Machine-learning estimates (not first-principles results).

Within ML-r2SCAN, the (001) facet of orthorhombic Al1 N1 Ti2 (Pmma) is found to have an E_surf of 1.5 J/m².
Within ML-r2SCAN+rVV10, the (10-1) facet of monoclinic ordered La3NiTe1.5Se0.5 (C2/m) is found to have an E_surf of 0.7 J/m².